Approximate values from a learned model.

We ran an ML model of the study of adsorption in HSE06 (starting from r2SCAN's structures) on the (100) surface of Y7Se8 [Fm-3m] and found that its adsorption energy of CO by HSE06 is -0.7 eV.
We ran ML-r2SCAN+rVV10 on monoclinic In₂AlAsSe₂Te [Cm, no. 8] and found that its predicted band gap is 0.8 eV.
We ran ML-r2SCAN meta-GGA on monoclinic KEr(SO₄)₂ (potassium erbium double sulfate) [P2₁/c, no. 14] and found that its hole mass is 12 m_e.
We ran ML-r2SCANh on rhombohedral ZnSn(BO₃)₂ [R3̄, no. 148] and found that its static permittivity is 10.
We ran ML-r2SCAN meta-GGA on the Co₂Si/InP(110) metal-semiconductor junction and found that its interface energy is 1.4 J/m².
When trigonal AgFeRuF₆ [P3̄1c, no. 163] (at 300 K) is calculated with ML-r2SCAN meta-GGA, the isotopically pure lattice thermal conductivity is 1.6 W/(m K).
When monoclinic Sn₆As₂TeSe₃ [C2/m, no. 12] is calculated with ML-HSE06 hybrid DFT, the predicted band gap is 0.0 eV.
When V_Rb in monoclinic RbBN₃ [P2₁/c, no. 14] is calculated with ML-r2SCAN+rVV10 with HSE06 band edges (remark: further charges may be stable), the transition level above valence band (0/-1) is 1.1 eV.
When indium in gold at 400 K is calculated with ML-r2SCAN meta-GGA, the free energy of segregation to grain boundaries is -0.3 eV.
We ran ML-r2SCAN meta-GGA on rhombohedral ScAlSe₃ [R3m, no. 160] and found that its electronic permittivity by r2SCAN is 6.6.
When R-3 CaMgC2O6(10-14) on R-3c Al2O3(0001), fit 2 is calculated with ML-r2SCAN+rVV10 with HSE06 band edges, the valence offset (film less substrate) is -0.4 eV.
We ran ML-r2SCAN+rVV10 with HSE06 band edges on a hexagonal ZnS(101̄0)/LaGaO₃(110) junction and found that its valence offset (film less substrate) is 1.8 eV.
We ran ML-HSE06 + spin-orbit coupling on InAs0.375P0.625/GaSb on Zn0.625Cd0.375Se(001) (remark: this method failed a lab check) and found that its electron barrier from the first layer into the second is 0.7 eV.
When the (11-21) surface of SrAu4Fe6 [P-6m2] is calculated with ML-r2SCAN meta-GGA, the surface energy is 1.2 J/m2.
We ran ML-r2SCAN with HSE06 band edges on Sr_Gd in rhombohedral Sr₂GdSbO₆ [R3̄, no. 148] (remark: further charges may be stable) and found that its transition level above valence band (0/-1) is 1.0 eV.
When CdTe(110) covered by CsICl₂(011̄2) is calculated with ML-r2SCAN+rVV10 (remark: this method failed a lab check), the work of separation is 0.3 J/m².